Machine-learning estimates, not calculations

formula & symmetry & case & theory & pair binding energy (positive = bound) for Al$_\text{Ga}$ (q = 0) + Na$_\text{Ga}$ (q = 0) → (Al$_\text{Ga}$–Na$_\text{Ga}$) (q = 0) [eV] \\
\hline
IGZO & P2/m, No. 10 & aluminum-sodium pair (Al$_\text{Ga}$–Na$_\text{Ga}$), chemically ordered alloy & ML-estimated HSE06 & 0.12 \\